Surrogate-model predictions

ML-r2SCAN+rVV10 predicts that Fd-3m MgCu2(110) on R-3c GaF3(10-14) (remark: this method failed a lab check: work of separation) has a work of separation W<sub>sep</sub> of 2.38 J/m2.
ML-r2SCAN+rVV10 gives an orthorhombic Pd<sub>2</sub>B(101)/tetragonal YSi<sub>2</sub>(101) stack a work of separation W<sub>sep</sub> of 2.72 J/m2.
ML-r2SCAN+rVV10 predicts that the diamond-structured C(110)–Cu(111) interface (remark: this method failed its lab check) has a work of separation W<sub>sep</sub> of 3.19 J/m2.
ML-r2SCAN+rVV10 predicts that a L10 NbIr(110)/cubic V<sub>3</sub>Sb(100) stack has a work of separation W<sub>sep</sub> of 4.35 J/m2.
ML-r2SCAN+rVV10 predicts that P63/mmc Ti2AlC(0001) on I4/mmm WSi2(110) has a work of separation W<sub>sep</sub> of 4.96 J/m2.
ML-r2SCAN+rVV10 gives a cubic BaSnO<sub>3</sub>(110)/orthorhombic LaScO<sub>3</sub>(001) stack a work of separation W<sub>sep</sub> of 3.21 J/m2.
ML-r2SCAN+rVV10 predicts that the YVO<sub>4</sub>(100)–Sc(0001) interface (remark: this method failed a lab check: a work of adhesion's change between two substrates) has a work of separation W<sub>sep</sub> of 2.99 J/m2.
ML-r2SCAN+rVV10 predicts that a cubic SnF<sub>3</sub>(100)/cubic NaF(100) stack has a work of separation W<sub>sep</sub> of 0.2 J/m2.
ML-r2SCAN+rVV10 gives a fcc Al(111)/orthorhombic Cu<sub>2</sub>GeTe<sub>3</sub>(121) stack a work of separation W<sub>sep</sub> of 1.02 J/m2.
ML-r2SCAN+rVV10 predicts that P4/mmm BaNb4O6(100) on R-3m RbLuSe2(10-11) (remark: this method failed a lab check: work of separation) has a work of separation W<sub>sep</sub> of 1.08 J/m2.
ML-r2SCAN+rVV10 gives Pbcn V2C(010) on Fm-3m Au(111) a work of separation W<sub>sep</sub> of 3.16 J/m2.
ML-r2SCAN+rVV10 predicts that P63/mmc Os(10-10) on P6/mmm LaZn5(11-21) has a work of separation W<sub>sep</sub> of 3.77 J/m2.
ML-r2SCAN+rVV10 predicts that a hexagonal Ti<sub>2</sub>AlC(0001)/tetragonal PrOBr(001) stack (remark: this method failed a lab check: work of separation) has a work of separation W<sub>sep</sub> of 1.02 J/m2.
ML-r2SCAN+rVV10 gives a C49 ZrSi<sub>2</sub>(010)/orthorhombic ZrGe<sub>2</sub>(010) stack a work of separation W<sub>sep</sub> of 4.15 J/m2.
ML-r2SCAN+rVV10 gives a hexagonal PtSb(10-11)/cubic BaMoO<sub>3</sub>(100) stack a work of separation W<sub>sep</sub> of 1.42 J/m2.
ML-r2SCAN+rVV10 predicts that a fcc Rh(110)/rhombohedral Bi<sub>3</sub>Se<sub>4</sub>(0001) stack has a work of separation W<sub>sep</sub> of 2.61 J/m2.
ML-r2SCAN+rVV10 predicts that a hexagonal MgTe(10-10)/orthorhombic Sr<sub>2</sub>Sn(001) stack has a work of separation W<sub>sep</sub> of 0.81 J/m2.
ML-r2SCAN+rVV10 predicts that Fm-3m Rh(111) on Pm-3m Pd3Sn(111) has a work of separation W<sub>sep</sub> of 3.62 J/m2.
ML-r2SCAN+rVV10 gives P213 CoSi(110) on Pm-3m Ni3Si(110) a work of separation W<sub>sep</sub> of 4.26 J/m2.
ML-r2SCAN+rVV10 gives a rhombohedral CrCl<sub>3</sub>(0001)/cubic CsF(100) stack a work of separation W<sub>sep</sub> of 0.18 J/m2.
ML-r2SCAN+rVV10 predicts that a tetragonal Ta<sub>2</sub>Se(001)/rock-salt ThP(100) stack has a work of separation W<sub>sep</sub> of 0.71 J/m2.
ML-r2SCAN+rVV10 predicts that P6/mmm NbB2(0001) on Im-3m Li(111) has a work of separation W<sub>sep</sub> of 3.46 J/m2.
ML-r2SCAN+rVV10 gives P63/mcm Zr5Si3(0001) on Fm-3m PrH2(111) a work of separation W<sub>sep</sub> of 2.01 J/m2.
ML-r2SCAN+rVV10 gives a monoclinic Ba<sub>2</sub>ZnO<sub>3</sub>(001)/tetragonal LaOBr(001) stack a work of separation W<sub>sep</sub> of 0.36 J/m2.
ML-r2SCAN+rVV10 gives R-3m RbSmS2(10-14) on I-42d AgAlTe2(110) a work of separation W<sub>sep</sub> of 0.46 J/m2.
ML-r2SCAN+rVV10 predicts that Ba(110) on ZrSi2(001) (C49 structure) (remark: this method has passed no lab check, and failed one on pairs that react) has a work of separation W<sub>sep</sub> of 1.55 J/m2.
ML-r2SCAN+rVV10 gives a cubic SrTl(111)/B<sub>27</sub>-TiB(101) stack a work of separation W<sub>sep</sub> of 2.22 J/m2.
ML-r2SCAN+rVV10 gives a tetragonal Zr<sub>2</sub>Ni(101)/trigonal Ti<sub>3</sub>O(10-11) stack a work of separation W<sub>sep</sub> of 4.12 J/m2.
ML-r2SCAN+rVV10 predicts that an orthorhombic HfTe<sub>5</sub>(010)/tetragonal ZrH<sub>2</sub>(101) stack has a work of separation W<sub>sep</sub> of 0.7 J/m2.
ML-r2SCAN+rVV10 predicts that a cubic Fe(110)/tetragonal ZrSiS(001) stack has a work of separation W<sub>sep</sub> of 1.92 J/m2.
ML-r2SCAN+rVV10 predicts that a tetragonal Zr<sub>3</sub>Te(100)/hexagonal CuScO<sub>2</sub>(11-20) stack (remark: this method failed a lab check: work of separation) has a work of separation W<sub>sep</sub> of 1.84 J/m2.
ML-r2SCAN+rVV10 predicts that an orthorhombic SrGa<sub>2</sub>Te<sub>4</sub>(010)/orthorhombic Ca<sub>3</sub>GeO(110) stack has a work of separation W<sub>sep</sub> of 1.26 J/m2.